{"compound": "Ir4Mg6Ru2Si3V5", "space_group": "P3m1, trigonal", "method": "ML-r²SCAN", "unscreened intraband plasma energy [eV]": 2.1}
{"compound": "CoMgSc", "space_group": "Cmcm, orthorhombic", "method": "ML-r²SCAN", "unscreened intraband plasma energy [eV]": 3.8}
{"compound": "NiSc3Si3Sn2", "space_group": "P-31m, trigonal", "method": "ML-r²SCAN", "unscreened intraband plasma energy [eV]": 3.4}
{"compound": "CdNi5Si2Zr2", "space_group": "P4/mbm, tetragonal", "method": "ML-r²SCAN", "unscreened intraband plasma energy [eV]": 3.1}
{"compound": "Y3Rh2Cd3", "space_group": "P-62m", "method": "ML-r²SCAN", "unscreened intraband plasma energy [eV]": 3.7}
{"compound": "Hf2NbMn9", "space_group": "R-3m", "method": "ML-r²SCAN", "unscreened intraband plasma energy [eV]": 1.4}
{"compound": "NbCoZn2", "space_group": "P-3m1", "method": "ML-r²SCAN", "unscreened intraband plasma energy [eV]": 2.5}
{"compound": "Hf4MnZn3", "space_group": "P4/mmm, tetragonal", "method": "ML-r²SCAN", "unscreened intraband plasma energy [eV]": 2.8}
{"compound": "Mg2N10Ti9", "space_group": "P-3m1, trigonal", "method": "ML-r²SCAN", "unscreened intraband plasma energy [eV]": 3.7}
{"compound": "Ca3In3Zn", "space_group": "C2/m, monoclinic", "method": "ML-r²SCAN", "unscreened intraband plasma energy [eV]": 3.4}
{"compound": "HfNiPt", "space_group": "P4/nmm", "method": "ML-r²SCAN", "unscreened intraband plasma energy [eV]": 3.8}
{"compound": "Y2ScCu", "space_group": "P3", "method": "ML-r²SCAN", "unscreened intraband plasma energy [eV]": 1.5}
{"compound": "FeMgNbSn", "space_group": "F-43m, cubic", "method": "ML-r²SCAN", "unscreened intraband plasma energy [eV]": 3.1}
{"compound": "CoRu2V9", "space_group": "Pm-3n, cubic", "method": "ML-r²SCAN", "unscreened intraband plasma energy [eV]": 3.7}
{"compound": "In3Mg3PdRh2", "space_group": "C2/m, monoclinic", "method": "ML-r²SCAN", "unscreened intraband plasma energy [eV]": 4.8}
{"compound": "CaTi6SiBi5", "space_group": "P4/nmm", "method": "ML-r2SCAN+rVV10", "unscreened intraband plasma energy [eV]": 2.3}